Estimated by a model fitted to DFT

monoclinic HfO2, complex formed by a N interstitial defect and Hf-site Be by estimated HSE06 (remark: shallow levels aren't counted) => (5-/3-) thermodynamic transition level below the conduction band edge 1.41 eV
AlAs [F-43m], Br migration by the interstitial mechanism, zinc-blende, charge +1 by ML-predicted HSE06 => migration barrier 1.4 eV
CuAu-I ordered In0.5Ga0.5As, complex formed by In-site Sn and In-site Mg, ordered alloy by ML-predicted HSE06 => pair binding energy for neutral defects (energy cost of separating the pair) 0.87 eV
hexagonal GaN, complex formed by a native N interstitial and a F interstitial defect by ML-estimated HSE06 => pair binding energy for F_i (q = -1) + N_i (q = +1) → (F_i-N_i) (q = 0) (energy cost of separating the pair) 1.08 eV
cubic Y2O3 [Ia-3], Mo on Y's site next to interstitial O by ML-HSE06 (remark: shallow levels aren't counted) => (1-/0) thermodynamic transition level above the valence band edge 3.28 eV
diamond-cubic Ge [Fd-3m], S on Ge's site next to interstitial O by surrogate HSE06 (remark: shallow levels aren't counted) => (0/1+) thermodynamic transition level above the valence band edge 0.3 eV
rhombohedral AlLaO3 [R-3c], complex formed by Al-site Li and La-site Ca by ML-estimated HSE06 (remark: shallow levels aren't counted) => (3-/2-) thermodynamic transition level above the valence band edge 1.19 eV
ZnS [F-43m], Nb migration by the interstitial mechanism, zinc-blende, charge +3 by ML-estimated r2SCAN => migration barrier 1.28 eV
bixbyite In2O3, complex formed by a Ni interstitial defect and a N interstitial defect by estimated HSE06 (remark: shallow levels aren't counted) => (3+/4+) thermodynamic transition level above the valence band edge 0.43 eV
beta-Si3N4 [P63/m], complex formed by Si-site Y and Si-site C by estimated HSE06 => pair binding energy for neutral defects (energy cost of separating the pair) 1.55 eV
2H-WSe2, complex formed by Se-site P and W-site Hf by ML-estimated HSE06 => pair binding energy for Fermi energy at the conduction band edge (energy cost of separating the pair) -1.08 eV
h-BN, complex formed by a Na interstitial defect and B-site Ni by ML-HSE06 => pair binding energy for Ni_B (q = -1) + Na_i (q = +1) → (Ni_B-Na_i) (q = 0) (energy cost of separating the pair) 1.86 eV
4H-SiC [P63mc], diffusion of Si-site N via Si vacancies, charge state -1 by ML-predicted r2SCAN => migration barrier 6.2 eV
α-quartz SiO2 [P3221], complex formed by Si-site Sr and Si-site Mg by surrogate HSE06 => pair binding energy for Mg_Si (q = -1) + Sr_Si (q = -1) → (Mg_Si-Sr_Si) (q = -2) (energy cost of separating the pair) 1.74 eV
wurtzite AlN [P63mc], complex formed by Al-site Fe and N-site Br by ML-estimated HSE06 => pair binding energy for Br_N (q = 0) + Fe_Al (q = -1) → (Br_N-Fe_Al) (q = -1) (energy cost of separating the pair) 0.93 eV
zincblende BAs, complex formed by B-site Nb and As-site N by ML-HSE06 (remark: shallow levels aren't counted) => (1+/2+) thermodynamic transition level below the conduction band edge 1.67 eV